Surrogate-model predictions for materials that may not exist (not simulated directly)

Formula	Symmetry	Method	Electron effective mass [m₀]
K4Rb2Mn3Br18	P6_3mc, no. 186	ML-r2SCAN+U	1.7
Li3BaSb2	C2/m	ML-r2SCAN+rVV10	0.5
Li4NBr	R-3m, no. 166	ML-DFT-r2SCAN	0.4
W2O3(SbO4)2	P-4m2	ML-DFT-r2SCAN	0.7
Zn4TiN4	P-1, no. 2	ML-DFT-r2SCAN	0.3
C9F10NO9Sm	P-1	ML-r2SCAN+rVV10	15
Ba3Pa2Cu2Ni2S8	P-1	ML-DFT-r2SCAN	6
C7H7ClN2S	P-1, no. 2	ML-r2SCAN+rVV10	5
Cu(O2)F2	P-1	ML-r2SCAN+rVV10	12
Ca2Ta4In5I3O27	Pa-3	ML-r2SCAN+rVV10	1.4
Hf6MgTe3Pt5O32	I-4, no. 82	ML-DFT-r2SCAN	1.6
CsAg2Br3	Cmcm	ML-r2SCAN+rVV10	0.4
Na3Sr2NbO6	C2/m, no. 12	ML-DFT-r2SCAN	2.0
Eu2SiO4(CO3)	P-1, no. 2	ML-DFT-r2SCAN	24
C8H7IO3	C2/c, no. 15	ML-r2SCAN+rVV10	5
Be2(BO3)F	Imm2	ML-DFT-r2SCAN	0.6